# A fitted model's guesses for real and hypothetical materials (not calculations)

Th3B2Ca3 (P2/m) by ML-DFT (r2SCAN) → interband ε_2 at 0.5 eV 72
La₁₂GaP₄Ir₃ (No. 69) by ML-DFT (r2SCAN) → E(lowest non-FM order) − E(FM) 1 meV per magnetic atom
Ni₈Sc₃Ca (No. 160) by ML-DFT (r2SCAN) → saturation magnetisation μ_0M_s 0.052 T
Hf₆Sc₃Si₆Ge₆Ir₄Rh₈ (No. 5) by ML-DFT (r2SCAN) → reflectance at a wavelength of 550 nm 47.6 %
LaSb₃ (No. 221) by ML-DFT (r2SCAN) → F_vib(298 K) -76 meV/atom
CrTaPd (I4mm) by ML-DFT (r2SCAN) → ρλ 15.4 ×10⁻¹⁶ Ω m²
Ca4Nb2TeO12 (R3m) by ML-r2SCAN + SOC → valence-band spin splitting 0.02 meV
Cd₃Na₃PAs₂ (No. 189) by ML-r2SCAN + SOC → conduction-band spin splitting 0.0 meV